Rough figures, taken from calculations and perturbed at random

formula  space group  case  theory  remark  result
AlN  P63mc  interstitial Si diffusion, wurtzite, charge +4  approximate HSE06  r2SCAN's barrier changed by +0.40 eV from the smaller supercell to the larger, so it may not be converged in the cell's size  migration barrier (within the (0 0 1) plane) 2.71 eV
α-Al2O3  -  H at an interstitial site as a nearest neighbour of substitutional Zr on the Al site  approximate HSE06  -  transition level above valence band (+2/0) 3.89 eV
h-BN  P63/mmc  1NN complex of the Mg-on-B substitution with C at a site normally held by B  approximate HSE06  -  binding energy (positive if they attract) (between neutral defects) 3.48 eV
4H-SiC  -  B_Si-V_C complex  approximate HSE06  -  neutral complex dissociation energy 3.05 eV
quartz (SiO2)  P3221  Mg_Si-Na_i complex  approximate HSE06  -  complex binding energy for total charge -1 2.58 eV
monoclinic HfO2  -  nearest-neighbor pair of an O interstitial and a S atom occupying an O site  approximate HSE06  S_O–O_i(+6) has rearranged away from the named sites; S_O–O_i(+6) may not be converged; the host may rearrange around S_O(+6); S_O(+6) may not be converged  binding energy for S_O(+6) + O_i(0) → S_O–O_i(+6) 2.94 eV
diamond cubic Si  -  complex of one Cu atom in an interstitial position and the C-on-Si substitution at nearest-neighbour separation  approximate HSE06  the host may rearrange around C_Si–Cu_i(-1)  transition level for +1/-1 relative to the VBM 1.03 eV
GaN  P63mc  F migration by the interstitial mechanism, wurtzite, charge -1  approximate HSE06  -  diffusion barrier (along [0 0 1]) 1.88 eV
β-Ga2O3  C2/m  N on O's site next to Si on Ga's site  approximate HSE06  N_O–Si_Ga(+5) is lower with its parts further apart; N_O–Si_Ga(+5) has rearranged away from the named sites; the host may rearrange around N_O–Si_Ga(+5); N_O–Si_Ga(+5) may not be converged  energy lowering upon pairing, N_O(+4) + Si_Ga(+1) → N_O–Si_Ga(+5) -2.14 eV
hexagonal La2O3  -  complex of interstitial O and interstitial O  approximate HSE06  -  reaction energy gain for O_i(-2) + O_i(0) → O_i–O_i(-2) -0.24 eV